ML estimates for real and hypothetical materials (not calculations).

ML-r²SCAN+rVV10 gives Na₄MgO₃ (P-1) a B_0 of 59 GPa.

ML-r2SCAN meta-GGA gives NaLiNpO4 (Imma) a B_0 of 67 GPa.

ML-r2SCAN meta-GGA gives Cr₄Re₄H (P4/nbm) a B_0 of 279 GPa.

ML-r2SCAN meta-GGA predicts that CuNi3Te2O8 (P212121) has a B_0 of 92 GPa.

ML-r²SCAN+rVV10 predicts that CsCOF3 (P21/c) has a B_0 of 17.8 GPa.

ML-r2SCAN meta-GGA predicts that Pr₂Co₁₄Al₃ (R-3m) has a B_0 of 135 GPa.

ML-r²SCAN+rVV10 predicts that ordered AuBr₀.₂₅Cl₀.₇₅ (Cmm2) has a B_0 of 16.4 GPa.

ML-r²SCAN+rVV10 predicts that Cu(VO₃)₂ (P2₁/c) has a B_0 of 64 GPa.